Rough figures, taken from calculations and perturbed at random

{"compound": "AlN", "system": "Be–Zr complex (BeAl–ZrAl)", "method": "approximate HSE", "remark": "at or just beyond a band edge in HSE06", "(-1/-2) level relative to the valence band maximum [eV]": 5.81}
{"compound": "Si", "system": "B–Pt complex (BSi–PtSi)", "method": "approximate HSE", "(+1/0) level relative to the valence band maximum [eV]": 0.57}
{"compound": "C", "space_group": "Fd-3m", "system": "Sn on C's site next to interstitial C", "method": "approximate HSE", "remark": "Sn_C–C_i(0) may not be converged; Sn_C–C_i(-1) may not be converged", "(0/-1) level relative to the valence band maximum [eV]": 2.59}
{"compound": "wurtzite ZnO", "space_group": "P63mc", "system": "Cl on O's site next to N on O's site", "method": "approximate HSE", "(+1/0) level relative to the valence band maximum [eV]": 1.13}
{"compound": "baddeleyite-type HfO₂", "system": "Lu–N complex (LuHf–NO)", "method": "approximate HSE", "remark": "the host may rearrange around Lu_Hf–N_O(+4); the host may rearrange around Lu_Hf–N_O(+3)", "(+4/+3) level relative to the valence band maximum [eV]": 0.88}
{"compound": "4H-SiC", "system": "C–N complex (C_Si–Nᵢ)", "method": "approximate HSE", "remark": "C_Si–N_i(+2) can rearrange into a lower defect; the host may rearrange around C_Si–N_i(+2); C_Si–N_i(+1) can rearrange into a lower defect; the host may rearrange around C_Si–N_i(+1); C_Si–N_i can rearrange into a lower defect", "(+2/+1) level relative to the valence band maximum [eV]": 1.13}
{"compound": "monoclinic ZrO₂", "system": "oxygen–zirconium divacancy (VO–VZr)", "method": "approximate HSE", "remark": "the host may rearrange around v_O–v_Zr(0)", "(0/-2) level relative to the valence band maximum [eV]": 2.03}
{"compound": "InP", "system": "O–Se complex (OP–SeP)", "method": "approximate HSE", "remark": "the host may rearrange around O_P–Se_P(0)", "(+2/0) level relative to the valence band maximum [eV]": 0.88}